# Values estimated by a neural network for materials that may not exist (not first-principles results)

| crystal | symmetry | system | theory | remark | valence band maximum below the vacuum level [eV] |
|---|---|---|---|---|---|
| IrSiSe (001) | P21/c, #14 | from the bulk band edges | ML-hybrid DFT (HSE06) | - | 5.8 |
| KNdS2 | R-3m | (0001) surface, from the bulk band edges | ML-DFT (r2SCAN) | 4f levels left out | 2.4 |
| CdV2F12 (10-2) | P21, #4 | from the bulk band edges | ML-r²SCAN+U | - | 10.6 |
| KBa2SrIrO6 (011) | P1, #1 | from the bulk band edges | ML-hybrid DFT (HSE06) | - | 2.8 |
| Ba2CaO3 (10-10) | P-3m1, #164 | from the bulk band edges | ML-hybrid DFT (HSE06) | - | 4.0 |
| FeAg2MnV2O8 (0001) | P-3, #147 | from the bulk band edges | ML-r²SCAN+U | - | 5.0 |
| C24H22O4 (110) | P-1, #2 | from the bulk band edges | ML-DFT (r2SCAN) | - | 5.5 |
| KY2CuSe4 | Cmcm | (132) surface, from the bulk band edges | ML-r²SCAN+rVV10 | - | 4.5 |
| LaAuS2 (010) | Pnnm, #58 | from the bulk band edges | ML-DFT (r2SCAN) | - | 6.0 |
| Ag3AsO4 (001) | C2/c, #15 | from the bulk band edges | ML-hybrid DFT (HSE06) | - | 6.6 |
| Sr(NO3)2 | Pa-3 | (110) surface, from the bulk band edges | ML-DFT (r2SCAN) | - | 8.2 |
| Ba3P4 (100) | Fdd2, #43 | from the bulk band edges | ML-r²SCAN+rVV10 | - | 3.3 |
| C32H32N2O3 (101) | C2, #5 | from the bulk band edges | ML-hybrid DFT (HSE06) | - | 5.9 |
| CaGeN2 | I-42d | (211) surface, from the bulk band edges | ML-hybrid DFT (HSE06) | - | 5.0 |
| SrCoGe2O6 | C2/c | (010) surface, from the bulk band edges | ML-r²SCAN+U | - | 6.2 |
| BaNiOS (023) | Cmcm, #63 | from the bulk band edges | ML-hybrid DFT (HSE06) | - | 4.7 |
| NaSr3NbO6 (01-12) | R-3c, #167 | from the bulk band edges | ML-DFT (r2SCAN) | - | 3.1 |
| SrMg8Cd3S12 (110) | P1, #1 | from the bulk band edges | ML-DFT (r2SCAN) | - | 6.3 |
| C13H19ClGeN2 (01-1) | P-1, #2 | from the bulk band edges | ML-r²SCAN+rVV10 | - | 5.1 |
| MnCr2O4 | Fd-3m | (111) surface, from the bulk band edges | ML-r²SCAN+U | - | 4.4 |
| LiMg4Os2H13 (11-1) | C2/c, #15 | from the bulk band edges | ML-DFT (r2SCAN) | - | 5.4 |
| Au2InSiTe2S2 (100) | C2, #5 | from the bulk band edges | ML-DFT (r2SCAN) | - | 5.2 |
| AcEuO3 | R3c | (11-20) surface, from the bulk band edges | ML-hybrid DFT (HSE06) | - | 5.6 |
| FeF3 (01-12) | R-3c, #167 | from the bulk band edges | ML-DFT (r2SCAN) | - | 10.8 |
| Cu2HgSiTe4 (110) | I-42m, #121 | from the bulk band edges | ML-hybrid DFT (HSE06) | - | 5.3 |
| Ag2GeTeSe2 | Cmc21 | (100) surface, from the bulk band edges | ML-r²SCAN+rVV10 | - | 5.2 |
| Ba2FePaO6 (110) | Fm-3m, #225 | from the bulk band edges | ML-r²SCAN+U | - | 6.0 |
| C14H18O12S2Ce (021) | P-1, #2 | from the bulk band edges | ML-r²SCAN+rVV10 | - | 6.6 |
| Al2V3O6 | Fddd | (001) surface, from the bulk band edges | ML-hybrid DFT (HSE06) | - | 3.8 |
| β-NaHSO4 (001) | - | from the bulk band edges | ML-DFT (r2SCAN) | - | 7.8 |
| CaAu2SiSe4 | I222 | (001) surface, from the bulk band edges | ML-hybrid DFT (HSE06) | - | 5.6 |
| Na2LaYS4 (010) | P2/m, #10 | from the bulk band edges | ML-hybrid DFT (HSE06) | - | 5.8 |